Surrogate-model predictions

Crystal; Theory; Remark; Work of separation (WoS) [J/m2]
magnesium diboride (0001) (P6/mmm)/YIr2(111) (Fd-3m) stack; ML-r²SCAN+rVV10; -; 5.15
Fm-3m BaF2(111) on Pna21 CdP2(100); ML-r²SCAN+rVV10; -; 0.38
Ti3O(10-10) (P-31c)/tin monoxide (001) (P4/nmm) stack; ML-r²SCAN+rVV10; this method failed a lab check: work of separation; 1.23
P63/mmc Tb(0001) on Fd-3m YIr2(111); ML-r²SCAN+rVV10; -; 4.05
TiTc(100) (Pm-3m)/yttrium scandate (100) (Pnma) stack; ML-r²SCAN+rVV10; this method failed a lab check: work of separation; 2.17
P42/mnm CrO2(110) on P-3m1 Li2CeP2(0001); ML-r²SCAN+rVV10; this method failed a lab check: work of separation; 1.28
HfSiS(001) (P4/nmm)/dinickel boride (101) (I4/mcm) stack; ML-r²SCAN+rVV10; -; 1.41
Pt3Ge(112) (I4/mcm)/BaNbO3(110) (Pm-3m) stack; ML-r²SCAN+rVV10; -; 2.14